| Formula | Symmetry | System | Theory | Remark | Result |
|---|---|---|---|---|---|
| film of InGaAs2(100) [P-4m2] [zincblende (110)] on MgCl2(0001) [P-3m1] | - | - | ML-r²SCAN+rVV10 | this method failed a lab check | work of separation 0.2 J/m² |
| Cr2Rh | Pbcn, no. 60 | - | ML-hybrid DFT (HSE06) | - | predicted band gap 0.0 eV |
| Bi2Ga3O6N | P6_3mc, no. 186 | - | ML-hybrid DFT (HSE06) | - | predicted band gap 3.4 eV |
| AmMgH4 | Cmc2_1, no. 36 | - | ML-DFT (r2SCAN) | - | predicted band gap 0.1 eV |
| 1L MoTe2 in contact with Nb2CS2 | - | - | ML-r²SCAN+rVV10 with HSE06 band edges | this method failed a lab check | electron barrier 1.4 eV |
| K3Ra2AmO6 | P21/c | - | ML-DD-RSH-CAM | - | predicted band gap 4.0 eV |
| film of SrMg2Bi2(0001) [P-3m1] on MoS2(0001) [P6_3/mmc] | - | - | ML-r²SCAN+rVV10 | this method failed a lab check | work of separation 0.4 J/m² |
| Ag3InHfO5 | Cc, no. 9 | - | ML-DFT (r2SCAN) | - | hole mass 2.5 m_e |
| AcSeGe | I4_1md, no. 109 | (110) face | ML-DFT (r2SCAN) | - | work function 3.4 eV |
| LaAuS2 | Pbcm, no. 57 | - | ML-r²SCANh | without LO-TO splitting | highest zone-center phonon 355 cm-1 |
| ordered K0.5Rb0.5AlInVO6 | P-1, no. 2 | - | ML-DFT (r2SCAN) | - | hole mass 8 m_e |
| gadolinium niobate | P2/c, no. 13 | (001) face | ML-DFT (r2SCAN) | - | surface energy 1.1 J/m2 |
| GdC | Cmcm, no. 63 | (201) face | ML-DFT (r2SCAN) | - | work function 2.8 eV |
| Pu3Tl4H3Se12S | P21/m | (11-1) surface, from the bulk band edges | ML-hybrid DFT (HSE06) | - | ionization potential 5.5 eV |
| amorphous Y2O3-Sc2O3-ZrO2-HfO2 (19 mol% ZrO2, 17.2 mol% Sc2O3 and 8.6 mol% HfO2, balance Y2O3) | - | - | ML-DFT (r2SCAN) | a learned potential made the glass | static dielectric constant 20 |
| Zr2PdPt5 | Pbam, no. 55 | (041) face | ML-DFT (r2SCAN) | - | work function 4.9 eV |